A fitted model's guesses for possibly hypothetical materials (not calculations):

1. rhombohedral intermetallic Zr2VMn3 (R-3m, No. 166): ML-r2SCAN modulus of rigidity (G) 67 GPa
2. monoclinic AgAsOSe (P21, No. 4): ML-r2SCAN modulus of rigidity (G) 9.0 GPa